Machine-learning estimates, not calculations

monoclinic HfO2, extra Mn atom between lattice sites and the Zr-on-Hf substitution side by side | estimated HSE06 | binding energy (positive if they attract) (Zr_Hf(0) + Mn_i(0) → Zr_Hf–Mn_i(0)): 0.08 eV
wurtzite GaN [P63mc], nearest-neighbor pair of Hf substituting for Ga and Br replacing a N atom | estimated HSE06 | binding energy when E_F lies at the valence band's top: -1.09 eV
wurtzite AlN [P63mc], Be_i defect adjacent to a single Fe interstitial | ML-estimated HSE06 | binding energy for Be_i(+2) + Fe_i(+2) → Be_i–Fe_i(+4): -1.64 eV
4H-SiC, mobile interstitial Ti in the +1 charge state | ML-predicted r2SCAN | migration barrier: 3.03 eV
silicon, Fe atom at an interstitial site next to a Ni interstitial | ML-predicted HSE06 | binding energy (positive if they attract) (between neutral defects): 0.18 eV
HfZrO4 [Pc], single Te atom replacing O and substitutional Sr on the Hf site on neighbouring sites, an ordered alloy | ML-estimated HSE06 | energy lowering upon pairing, Sr_Hf(-2) + Te_O(+4) → Sr_Hf–Te_O(+2): 2.3 eV
hexagonal BN, C in place of one B atom paired with a Mo atom occupying a B site | surrogate HSE06 | binding energy (positive if they attract) (C_B(+1) + Mo_B(+2) → C_B–Mo_B(+3)): -1.48 eV
α-Al2O3 [R-3c], F_O substitution next to P on the O site | ML-HSE06 | binding energy (positive if they attract) (F_O(+1) + P_O(+3) → F_O–P_O(+4)): -0.67 eV